Surrogate-model predictions for known or invented materials (not calculations)

ordered Mg0.5Hg0.5S (R-3m, rhombohedral) (at 300 K) was studied in ML-r²SCAN, where its isotopically pure lattice thermal conductivity equals 7.5 W/(m K).

Within ML-HSE06, the (0001) surface of Li3TeS3Br (P31m) (from the bulk band edges) is found to have a VBM depth below vacuum of 6.95 eV.